Approximate values from a learned model for possibly hypothetical materials.

ML-r2SCAN+U run on Mg4Ga3FeRh4O16 in P21/c finished: spacing of the two lowest conduction bands in the spin channel of the CBM = 0.00 eV
ML-r2SCAN + spin-orbit coupling run on orthorhombic As4Ba2Mg in Fdd2, #43 finished: r2SCAN band gap with spin-orbit coupling = 0.80 eV
ML-DFT (r2SCAN) run on orthorhombic AgAu6Ga in Amm2, #38 finished: interband ε2 at 3 eV = 7.50
ML-r2SCAN + spin-orbit coupling run on orthorhombic Cl4RbY in Pbcn, #60 finished: spin-splitting energy ΔE (CB) = 0.0 meV